Machine-learning estimates, not calculations

{"formula": "BN", "sg": "F-43m", "case": "Sr migration by the vacancy mechanism, zinc-blende, on B's site, paired with a vacancy of B, charge -4", "xc": "ML-estimated DFT-r2SCAN", "migration barrier [eV]": 3.67}
{"formula": "bixbyite Y2O3", "case": "diffusion of interstitial Ni, +1 charge state", "xc": "ML-DFT-HSE06", "migration barrier [eV]": 0.97}
{"formula": "alpha-quartz GeO2", "case": "F interstitial complexed with the N interstitial", "xc": "surrogate DFT-HSE06", "pair binding energy for F_i[-] + N_i[0] ⇌ (F_i–N_i)[-] (positive means attraction) [eV]": 0.73}
{"formula": "o-HfO2", "sg": "Pca21", "case": "O-site F complexed with Hf-site K", "xc": "ML-predicted DFT-HSE06", "pair binding energy for F_O[+] + K_Hf[+] ⇌ (F_O–K_Hf)[2+] (positive means attraction) [eV]": 0.51}
{"formula": "CaF2", "sg": "Fm-3m", "case": "Al on Ca's site next to Sn on Ca's site", "xc": "estimated DFT-HSE06", "pair binding energy for Al_Ca[+] + Sn_Ca[0] ⇌ (Al_Ca–Sn_Ca)[+] (positive means attraction) [eV]": 0.4}
{"formula": "diamond cubic Si", "sg": "Fd-3m", "case": "substitutional S dopant complexed with the Be interstitial", "xc": "ML-predicted DFT-HSE06", "remark": "shallow levels aren't counted", "E(+/0) - E_VBM [eV]": 0.74}
{"formula": "hexagonal GaN", "case": "Ga-site Mo complexed with N-site O", "xc": "estimated DFT-HSE06", "pair binding energy for Fermi energy at the conduction band edge (positive means attraction) [eV]": 0.55}
{"formula": "baddeleyite (ZrO2)", "case": "Zr-site As complexed with Zr-site Re", "xc": "surrogate DFT-HSE06", "remark": "shallow levels aren't counted", "E_CBM - E(-/2-) [eV]": 0.75}
{"formula": "cubic GaAs", "case": "As-site F complexed with Ga-site P", "xc": "surrogate DFT-HSE06", "pair binding energy for F_As[0] + P_Ga[0] ⇌ (F_As–P_Ga)[0] (positive means attraction) [eV]": 1.92}
{"formula": "zinc-blende AlAs", "sg": "F-43m", "case": "Ni on Al's site next to interstitial H", "xc": "surrogate DFT-HSE06", "remark": "shallow levels aren't counted", "E(+/0) - E_VBM [eV]": 0.04}
{"formula": "zinc-blende ZnTe", "case": "diffusion of interstitial P, -1 charge state", "xc": "ML-estimated DFT-r2SCAN", "migration barrier [eV]": 0.67}
{"formula": "2H-MoS2", "sg": "P63/mmc", "case": "Mo-site Nb complexed with S-site Te", "xc": "ML-predicted DFT-HSE06", "pair binding energy for Nb_Mo[-] + Te_S[0] ⇌ (Nb_Mo–Te_S)[-] (positive means attraction) [eV]": 0}